Estimates, from a fitted model

# ML-estimated bandgap [eV]; ML-estimated volume per atom [Å³/atom]; ML-estimated highest phonon frequency [cm⁻¹]; ML-estimated thermal conductivity [W/m·K]
In0.03Sn0.97O2, 3.9, 11.85, 780, 63
Si0.75Mo0.25Se2 (R3m), 1.4, 26.1, 530, 2.35
In8Te7S8, 1.3, 27.2, 300, 0.98
Dy4TiS4O4 (C2/m), 0.9, 17.35, 600, 1.71
TlLuS1.9Se0.1, 1.9, 24.9, 280, 1.11
Cu3N0.94O0.396F0.06, 1.7, 12.75, 740, 3.41
ReRb2H9, 5.5, 13.66, 2000, 1.65
ZnCu2SnS2.2Se1.8, 1.3, 21.3, 330, 2.95
Y0.8Bi0.2OF (R-3m), 4.6, 13.55, 590, 2.04
Ga1.9Al0.1Se3, 2.3, 24.7, 360, 1.57
DyKSe2, 3.1, 28.7, 180, 2.72
Cu0.88Ag0.1InTe1.98S0.02, 0.9, 29.9, 210, 2.30
HgMg2LaH7, 2.2, 11.61, 1300, 2.38
Na2HgSi2Se6, 2.4, 26.3, 490, 0.64
Fe3IO4, 1.8, 14.98, 680, 6.1
Tl2CdGeSe4, 1.5, 27.1, 270, 0.452